Rough figures, taken from calculations and perturbed at random

## orthorhombic Si2N2O, C on N's site next to a vacancy of O
approximate HSE06 results
binding energy (positive if they attract) (Fermi level at mid-gap): 0.25 eV

## 4H-SiC, Si replacing a C atom
approximate HSE06 results
(+1/0) level measured from the valence band maximum: 0.67 eV

## monoclinic HfO2, Ca substituting for Hf next to S substituting for O
approximate HSE06 results
remark: the host may rearrange around Ca_Hf–S_O(+6); Ca_Hf–S_O(+6) may not be converged; the host may rearrange around Ca_Hf(0); S_O(+8) may not be converged
binding energy when E_F lies at the host's own trapped hole's level: 1.45 eV

## AlAs in F-43m, interstitial O atom, q = -2, zinc-blende
approximate HSE06 results
migration enthalpy (in all three dimensions): 2.05 eV

## C in Fd-3m, nearest-neighbour pair of S occupying one C site and Ge occupying one C site
approximate HSE06 results
binding energy for Ge_C(0) + S_C(+2) → Ge_C–S_C(+2): -0.47 eV

## alpha-Al2O3 in R-3c, H_i defect immediately neighbouring Ga occupying one Al site
approximate HSE06 results
E_C − ε(+1/-1): 2.98 eV

## wurtzite AlN, Mg replacing an Al atom beside a Ge atom occupying an Al site
approximate HSE06 results
complex binding energy, Ge_Al(+1) + Mg_Al(-1) → Ge_Al–Mg_Al(0): 0.7 eV

## wurtzite ZnO, In on Zn's site next to interstitial H
approximate HSE06 results
binding energy (positive if they attract) (In_Zn(+1) + H_i(+1) → In_Zn–H_i(+2)): -0.62 eV